Ge in Im-3m, dilute Al solute by ML-DFT-r2SCAN → solution energy E_sol (elemental solute reference) 0.10 eV
glassy (Sr0.56Zn0.44)O by ML-r2SCAN+rVV10 (remark: a learned potential made the glass) → dens. 4.87 g/cm3